# A fitted model's guesses

When CaIn2Te4 (space group I422) is calculated with ML-r2SCAN, the low-frequency dielectric constant is 18.0.
We ran ML-r2SCAN on monoclinic Ag3Ba2Pt (space group Cm, #8) and found that its compression modulus is 44.3 GPa.
When the trigonal Ni5O15Sr6(20-21) surface (space group P321, #150) is calculated with ML-r2SCAN+U, the γ_surf is 1.15 J/m².
When the hexagonal BBiTi2(0001) surface (space group P6_3/mmc, #194) is calculated with ML-BEEF-vdW, on RPBE's structures, the BEEF-vdW-computed energy of adsorption for OH is -2.20 eV.
We ran ML-HSE06 with spin–orbit coupling on the InxGa1−xAs (x = 0.5)–GaAs1−xSbx (x = 0.5625) heterointerface on InAs(001) (remark: this method failed a lab check) and found that its ΔE_c (GaAs0.4375Sb0.5625 relative to In0.5Ga0.5As) is 0.39 eV.
We ran ML-r2SCAN on Ca4MgZnAg2 (space group R-3m) and found that its shear elastic modulus is 15.7 GPa.
When ZrGa on top of GaAs (110) is calculated with ML-r2SCAN with HSE06 band edges (remark: this method failed a lab check), the n-type Schottky barrier height is 0.50 eV.
When Pt5CdAs (space group P4/mmm) is calculated with ML-r2SCAN, the Drude plasma energy ħΩ_p is 4.48 eV.
We ran ML-r2SCAN with HSE06's shift on glassy SiAlON (38.4 at.% Si, 3.8 at.% Al, 8.7 at.% O and 49.2 at.% N) (remark: a learned potential made the glass; this method failed a lab check) and found that its estimated optical gap E_opt from Tauc extrapolation is 4.72 eV.
We ran ML-r2SCAN on Nd2Mn3Sb4S12 (space group P-1) and found that its conduction-band effective mass is 0.64 m_e.
When hexagonal Ru2B3 (10-10)/triclinic In4Sn3O12 (001) is calculated with ML-r2SCAN+rVV10 with HSE06 band edges (remark: this method failed a lab check), the n-type Schottky barrier height is -0.38 eV.
When a neutral O vacancy defect in tetragonal O6Te7Th2Y2Zn6 (space group P-4m2, #115) (O-rich) is calculated with ML-r2SCAN, the formation enthalpy is 6.94 eV.
When α-FeSi2 on top of InAs (110) is calculated with ML-r2SCAN, the γ_int is 1.78 J/m².
When Fm-3m LaBi(100) on P21/c TaON(11-1) is calculated with ML-r2SCAN+rVV10 with HSE06 band edges (remark: this method failed a lab check), the n-type Schottky barrier height is 0.28 eV.
We ran ML-r2SCAN on orthorhombic B5Lu3O12 (space group Pmna, #53) (at a temperature of 300 K) and found that its phonon thermal conductivity of the isotopically pure crystal is 8.3 W/mK.
We ran an ML model of a dielectric-dependent hybrid with spin–orbit coupling on the KTaO3–LaInO3 heterointerface on GdInO3(001) (remark: this method failed a lab check) and found that its ΔE_v (KTaO3 relative to LaInO3) is -0.17 eV.